Estimated by a model fitted to DFT

1. Nb2B3(111) on BaPd(010): ML-predicted r2SCAN+rVV10 work of separation 1.76 J/m²
2. Ca3SiO(110) on trigonal Pr2O3(0001): ML-predicted r2SCAN+rVV10 work of separation 0.96 J/m²
3. Lu2Sn2O7(110) on cubic CdSe(110): ML-predicted r2SCAN+rVV10 work of separation 0.65 J/m²
4. C2/m Sr2Ru3O10(100) on P63/mmc CuS(0001): ML-predicted r2SCAN+rVV10 work of separation 0.98 J/m²
5. Pm-3n V3Sn(100) on Fd-3m Si(100): ML-predicted r2SCAN+rVV10 (remark: this method failed a lab check: work of separation) work of separation 3.31 J/m²
6. YIr2(110) on Ta2GaC(0001): ML-predicted r2SCAN+rVV10 work of separation 5.3 J/m²
7. TlCl(110) on TiO2(112) [I41/amd]: ML-predicted r2SCAN+rVV10 work of separation 0.35 J/m²
8. Y2C3(100) on Sr2Nb5O9(001): ML-predicted r2SCAN+rVV10 work of separation 1.87 J/m²
9. ScPt(111) on AlInAs2(100) [zincblende (110)]: ML-predicted r2SCAN+rVV10 (remark: this method failed a lab check: work of separation) work of separation 1.91 J/m²
10. CoAl(110) on MgO(110): ML-predicted r2SCAN+rVV10 (remark: this method failed a lab check: a work of adhesion's change between two substrates) work of separation 2.08 J/m²
11. Ti2AlN(0001) on GaAs(111)A: ML-predicted r2SCAN+rVV10 (remark: this method failed a lab check: work of separation) work of separation 3.17 J/m²
12. BaAg5(10-10) on YGa2(0001): ML-predicted r2SCAN+rVV10 work of separation 2.15 J/m²
13. c-BN(110) on Ag3AsSe3(11-20): ML-predicted r2SCAN+rVV10 work of separation 0.4 J/m²
14. ZrTe5(010) on CaI2(0001): ML-predicted r2SCAN+rVV10 (remark: this method failed a lab check: work of separation) work of separation 0.17 J/m²
15. MnPt(001) on AuSn4(010): ML-predicted r2SCAN+rVV10 work of separation 2.43 J/m²
16. HfO2(011) [Pbca] on MgNb2O6(100): ML-predicted r2SCAN+rVV10 work of separation 2.22 J/m²